Machine-learning estimates, not calculations

| Compound | Symmetry | Case | Method | Result |
|---|---|---|---|---|
| zinc-blende InP | - | Ag on In's site next to N on P's site | estimated HSE06 | fixed-charge binding energy for Ag_In(0) + N_P(0) → Ag_In–N_P(0) 0.23 eV |
| 4H-SiC | - | interstitial Na next to an O interstitial | surrogate HSE06 | binding energy (positive if they attract) (Fermi level at the valence band's top) 0.36 eV |
| orthorhombic Si2N2O | - | single Sr atom replacing Si as a nearest neighbour of a single Mg atom replacing Si | ML-HSE06 | charge-conserving binding energy for Mg_Si(0) + Sr_Si(+1) → Mg_Si–Sr_Si(+1) 2.18 eV |
| β-Ga2O3 | - | vacancy on the O site beside O on the Ga site | ML-predicted HSE06 | binding energy (Fermi level at the host's own trapped hole's level) -0.04 eV |
| alpha-quartz SiO2 | - | interstitial Li beside F substituting for O | ML-estimated HSE06 | neutral-state association energy 4.28 eV |
| monoclinic HfO2 | - | Y substituting for Hf as a nearest neighbour of Fe at a site normally held by Hf | ML-HSE06 | stabilization energy of the pair in Fe_Hf(+1) + Y_Hf(+1) → Fe_Hf–Y_Hf(+2) 0.29 eV |
| bixbyite In2O3 | - | Ca on In's site next to Si on In's site | ML-estimated HSE06 | binding energy for all-neutral constituents 2.66 eV |
| CuAu-I ordered InGaAs2 | P-4m2 | Ta-on-Ga substitution immediately neighbouring F at an interstitial site, an ordered alloy | surrogate HSE06 | binding energy (positive if they attract) (between neutral defects) 1.2 eV |
| germanium | - | 1NN complex of substitutional Te on the Ge site with the O interstitial | ML-estimated HSE06 | binding energy (positive if they attract) (between neutral defects) 0.11 eV |
| diamond cubic Si | Fd-3m | complex of S replacing a Si atom and a Cu atom at an interstitial site | surrogate HSE06 | complex binding energy with E_F at the conduction band's bottom 1.14 eV |
| wurtzite AlN | - | Zn occupying one Al site paired with one In atom in place of a host Al atom at nearest-neighbour distance | ML-predicted HSE06 | neutral binding energy 0.03 eV |
| ZrSiO4 | I41/amd | I on O's site next to Sn on Si's site | ML-HSE06 | energy released by the reaction I_O(+1) + Sn_Si(0) → I_O–Sn_Si(+1) 0.29 eV |
| C | Fd-3m | Be_i-Cu_i pair | ML-estimated HSE06 | E_B (neutral) 1.7 eV |
| cubic Sc2O3 | Ia-3 | C_i interstitial beside an O atom occupying a Sc site | ML-estimated HSE06 | binding energy (positive if they attract) (Fermi level at the conduction band's bottom) 0.21 eV |
| rhombohedral LaAlO3 | R-3c | P substituting for Al immediately neighbouring the Cl_i defect | ML-HSE06 | fixed-charge binding energy for P_Al(0) + Cl_i(-1) → P_Al–Cl_i(-1) 0.79 eV |
| bixbyite Y2O3 | - | C_Y substitution next to fluorine on the oxygen site | ML-estimated HSE06 | stabilization energy of the pair in C_Y(-3) + F_O(+1) → C_Y–F_O(-2) 1.82 eV |